Estimated by a model fitted to DFT

According to ML-predicted r²SCAN+rVV10, Pnma BaH2(001) on F-43m YNiBi(100) has a work of interfacial separation of 1.2 J m⁻². At the ML-predicted r²SCAN+rVV10 level, P$\bar{4}$m2 AlGaAs$_{2}$(100) [zincblende (110)]/P4mm PbTiO$_{3}$(100) shows a work of interfacial separation of 1.1 J m⁻². According to ML-predicted r²SCAN+rVV10, Pnma LaInO$_{3}$(001)/Pbam Bi$_{2}$Al$_{4}$O$_{9}$(100) has a work of interfacial separation of 0.7 J m⁻². At the ML-predicted r²SCAN+rVV10 level, Pm$\bar{3}$m FeCo(110)/Pm$\bar{3}$m SrTl(110) shows a work of interfacial separation of 2.4 J m⁻². According to ML-predicted r²SCAN+rVV10, Pnma LaScO$_{3}$(001)/P2$_{1}$3 ZrOS(110) has a work of interfacial separation of 1.9 J m⁻². According to ML-predicted r²SCAN+rVV10, P6$_{3}$/mmc Ti(10$\bar{1}$1)/Fm$\bar{3}$m InTe(111) has a work of interfacial separation of 2.6 J m⁻². According to ML-predicted r²SCAN+rVV10, Cr(110) in contact with Li$_{2}$O(110) (antifluorite structure) (remark: this method failed a lab check: a work of adhesion's change between two substrates) has a work of separation (WoS) of 1.7 J m⁻². According to ML-predicted r²SCAN+rVV10, Fd-3m Si(100) on C2/c BiO2(100) has a work of interfacial separation of 3.7 J m⁻². According to ML-predicted r²SCAN+rVV10, P6$_{3}$/mmc Sr(0001)/Cmcm Fe$_{3}$Al$_{2}$Si$_{4}$(010) has a work of interfacial separation of 2 J m⁻². At the ML-predicted r²SCAN+rVV10 level, I4/mmm WSi2(001) on Pnma Ni2Si(001) shows a work of interfacial separation of 3.8 J m⁻². According to ML-predicted r²SCAN+rVV10, I4/mmm Li$_{2}$CN$_{2}$(100)/Fm$\bar{3}$m PbSe(111) has a work of interfacial separation of 0.2 J m⁻². According to ML-predicted r²SCAN+rVV10, P4$_{2}$/mnm MoO$_{2}$(100)/Fdd2 PtF$_{4}$(100) (remark: this method failed a lab check: work of separation) has a work of interfacial separation of 2 J m⁻².